Compound; Symmetry; System; Theory; Remark; Result
amorphous Fe-Ni-Ta-Cr alloy (15 at.% Ni, 11 at.% Ta and 8 at.% Cr, balance Fe); -; -; ML-DFT-r2SCAN; "a learned potential made the glass; the modulus is about 15% above a fully relaxed glass's"; Young's modulus 143 GPa
Na2ZnGeO4; Pna21; -; ML-r²SCAN+U; -; mean electron mass 0.38 electron masses
orthorhombic AlGaRhNi; Pmmm; -; ML-DFT-r2SCAN; -; energy of formation -0.69 eV per atom
orthorhombic Cs2Y9Si3AgS21; Pnnm; phosphorus replacing silicon, growth conditions giving the lowest defect formation energy; ML-r²SCAN with HSE06 band edges; further charges may be stable; formation energy with Fermi level in mid gap 0.52 eV
Cu3Au(111) on Ta2O5(111) (B-type pentoxide structure); -; -; ML-r²SCAN+rVV10; this method failed a lab check; work of separation 0.79 J/m²
In; I4/mmm; dilute Nb solute; ML-DFT-r2SCAN; -; heat of solution from its element 1.20 eV
As(0001) contact to BiOBr monolayer; -; -; ML-r²SCAN+rVV10 with HSE06 band edges; this method failed a lab check; electron barrier -0.14 eV
monoclinic TiGaF5; C2/c; -; ML-r²SCAN+U; -; mean electron mass 9.3 electron masses